Estimates for ideal, clean interfaces

surrogate r²SCAN+rVV10 gives MoS2(0001) [P63/mmc] covered by SrHg(110) [Pm-3m] (remark: this method failed a lab check: work of separation) an interface separation energy of 1.02 J m⁻².
surrogate r²SCAN+rVV10 gives Y(0001) on Ti-ended Ti5Si3(10−11) (Mn5Si3 structure) (remark: this method has passed no lab check, and failed one on pairs that react) a work of interfacial separation per unit area of 2.84 J m⁻².
surrogate r²SCAN+rVV10 gives CaPtO3(010) [Cmcm] covered by TlBiS2(10-14) [R-3m] an interface separation energy of 1.27 J m⁻².
surrogate r²SCAN+rVV10 gives HoHg(111) [Pm-3m] covered by Ni(111) [Fm-3m] an interface separation energy of 3.09 J m⁻².
surrogate r²SCAN+rVV10 gives Pm-3m HoTl(100) on P42/mnm IrO2(100) an interface separation energy of 5.62 J m⁻².
surrogate r²SCAN+rVV10 predicts that P63/mcm Nb5N6(10-10) on Pnma BaI2(100) (remark: this method failed a lab check: work of separation) has an interface separation energy of 0.92 J m⁻².
surrogate r²SCAN+rVV10 predicts that CeO2(110) [Fm-3m] covered by MgPd(110) [Pm-3m] (remark: this method failed a lab check: work of separation) has an interface separation energy of 1.42 J m⁻².
surrogate r²SCAN+rVV10 gives P6/mmm ThNi2(0001) on P63/mmc TiSe(10-10) an interface separation energy of 2.58 J m⁻².
surrogate r²SCAN+rVV10 gives BaNiF6(10-10) [R-3m] covered by C(110) [Fd-3m] an interface separation energy of 0.9 J m⁻².
surrogate r²SCAN+rVV10 gives KLaTe2(0001) [R-3m] covered by FeAl3Si2(110) [Pbcn] (remark: this method failed a lab check: work of separation) an interface separation energy of 0.34 J m⁻².
surrogate r²SCAN+rVV10 gives IrGe(001) [Pnma] covered by LaRh2(100) [Fd-3m] an interface separation energy of 3.44 J m⁻².
surrogate r²SCAN+rVV10 gives YTaO4(010) [P2/c] covered by SiC(110) [F-43m] an interface separation energy of 1.61 J m⁻².
surrogate r²SCAN+rVV10 gives Cmcm DyCl3(010) on Cmce P(010) an interface separation energy of 0.2 J m⁻².
surrogate r²SCAN+rVV10 predicts that BaO(100) [Fm-3m] covered by CrB4(101) [Pnnm] (remark: this method failed a lab check: work of separation) has an interface separation energy of 0.92 J m⁻².
surrogate r²SCAN+rVV10 gives MoSi2(101) [I4/mmm] covered by ScSb(100) [Fm-3m] an interface separation energy of 1.56 J m⁻².
surrogate r²SCAN+rVV10 gives NbPd3(101) [I4/mmm] covered by TiW(110) [Fd-3m] [bcc (110)] an interface separation energy of 4.41 J m⁻².
surrogate r²SCAN+rVV10 predicts that P-3m1 PtTe2(0001) on P4/mmm NbIr(110) has an interface separation energy of 2.13 J m⁻².
surrogate r²SCAN+rVV10 predicts that Pm-3m TiRu(110) on Pm-3m Ti3InN(100) has an interface separation energy of 4.04 J m⁻².
surrogate r²SCAN+rVV10 gives Fm-3m TaC(100) on Im-3m Mo(111) an interface separation energy of 3.26 J m⁻².
surrogate r²SCAN+rVV10 gives FeP2(010) [Pnnm] covered by Ti3AlC2(0001) [P63/mmc] (remark: this method failed a lab check: work of separation) an interface separation energy of 4.2 J m⁻².
surrogate r²SCAN+rVV10 gives P-3m1 MgBr2(0001) on R-3m RbHoSe2(10-14) an interface separation energy of 0.19 J m⁻².
surrogate r²SCAN+rVV10 predicts that the Ca(001)/rutile-structured SiO2(110) interface (remark: this method failed a lab check: a work of adhesion's change between two substrates) has a work of interfacial separation per unit area of 1.37 J m⁻².
surrogate r²SCAN+rVV10 predicts that P63/mcm Nb5N6(0001) on Pm-3m NdZn(100) has an interface separation energy of 3.07 J m⁻².
surrogate r²SCAN+rVV10 gives Ba2SnO4(001) [I4/mmm] covered by Co3O4(100) [Fd-3m] an interface separation energy of 1.73 J m⁻².